Predictions of a model fitted to DFT (not calculations).

KSb$_2$(PO$_4$)(SO$_4$)$_2$ (010) surface (P$\bar{1}$, No. 2), from the bulk band edges
functional: ML-HSE06
ionization potential: 8.26 eV

Mg6Se5O (C2/m), (111) surface, from the bulk band edges
functional: ML-HSE06
ionization potential: 5.76 eV

C$_{12}$H$_6$KN$_4$O$_2$S (010) surface (P2$_1$/m, No. 11), from the bulk band edges
functional: ML-HSE06
ionization potential: 4.95 eV

Na$_6$U$_3$CuNi$_3$O$_{16}$ (112) surface (P$\bar{1}$, No. 2), from the bulk band edges
functional: ML-HSE06
ionization potential: 6.03 eV

Ba$_2$Sr$_2$Bi$_2$O (001) surface (I4/mmm, No. 139), from the bulk band edges
functional: ML-r²SCAN+rVV10
ionization potential: 3.17 eV

GdCrO$_3$ (101) surface (Pnma, No. 62), from the bulk band edges
functional: ML-r²SCAN+U
ionization potential: 4.87 eV

In$_3$AsS$_3$ (010) surface (Cm, No. 8), from the bulk band edges
functional: ML-r²SCAN+rVV10
ionization potential: 5.68 eV

BaSe (100) surface (Fm$\bar{3}$m, No. 225), from the bulk band edges
functional: ML-HSE06
ionization potential: 4.88 eV